{"formula": "LaCu2/4H-SiC(0001)", "xc": "ML-r2SCAN meta-GGA", "interface energy [J/m²]": 1.3}
{"formula": "Ti3SiC2/Si(100)", "xc": "ML-r2SCAN meta-GGA", "interface energy [J/m²]": 0.8}
{"formula": "MoN/InAlAs2(001)", "xc": "ML-r2SCAN meta-GGA", "interface energy [J/m²]": -2.6}
{"formula": "ErSb/GaN(000-1)", "xc": "ML-r2SCAN meta-GGA", "interface energy [J/m²]": 0.6}
{"formula": "Fe3Si on 6H-SiC(0001)", "xc": "ML-r2SCAN meta-GGA", "interface energy [J/m²]": 2.9}
{"formula": "ScSi/diamond(100)", "xc": "ML-r2SCAN meta-GGA", "interface energy [J/m²]": 3.3}
{"formula": "YAg/N-terminated diamond(100)", "xc": "ML-r2SCAN meta-GGA", "interface energy [J/m²]": 0.8}
{"formula": "ZrAs/H-terminated diamond(100)", "xc": "ML-r2SCAN meta-GGA", "interface energy [J/m²]": 1.5}
{"formula": "Fe3Si/AlGaN2(10-10)", "xc": "ML-r2SCAN meta-GGA", "interface energy [J/m²]": 2.8}
{"formula": "AuIn2/GaAs(110)", "xc": "ML-r2SCAN meta-GGA", "interface energy [J/m²]": 0.8}
{"formula": "ZrIr3 on 4H-SiC(0001)", "xc": "ML-r2SCAN meta-GGA", "interface energy [J/m²]": 1.3}
{"formula": "Lu5Si3/GaN(0001)", "xc": "ML-r2SCAN meta-GGA", "interface energy [J/m²]": -0.4}